# Learned estimates of DFT results for real and hypothetical materials

ML-r2SCAN meta-GGA run on strontium zinc sulfide (Sr3ZnS4) in No. 2 finished: average lattice thermal conductivity κL at room temperature without isotope scattering (Boltzmann transport equation, r2SCAN) = 2.20 W/(m·K)
ML-DD-RSH-CAM run on ordered ZnGe0.5Si0.5P2 in No. 82, C_P (remark: further charges may be stable) finished: acceptor ionization energy (0/-) = 0.03 eV
ML-r2SCAN+rVV10 with HSE06 band edges run on Pt2B(10-10)/cubic C(110) interface, fit 3 (remark: this method failed a lab check) finished: n-type Schottky barrier height = 4.32 eV
ML-r2SCAN+rVV10 with HSE06 band edges run on monolayer WSSe (Se side down) on Ag(100) (remark: this method failed a lab check) finished: n-type Schottky barrier height = 0.76 eV